Output of a DFT surrogate for known or invented materials

Formula & Symmetry & System & Functional & Remark & Result \\
\hline
Cu(001) on rock salt-structured CaO(110) & - & - & ML-r2SCAN+rVV10 & this method failed a lab check & work of separation (WoS) 1.5 J/m² \\
Ag2Cr2GeSe6 (13-1) & C2/m, no. 12 & from the bulk band edges & ML-r2SCAN & - & valence band maximum below the vacuum level 5.5 eV \\
AgBr6Fr2Mn & Fm-3m, no. 225 & - & ML-r2SCAN+rVV10 & - & predicted energy band gap 0.0 eV \\
AuGaSe2 (010) & Cc, no. 9 & - & ML-r2SCAN+rVV10 & - & valence band maximum below the vacuum level 5.8 eV \\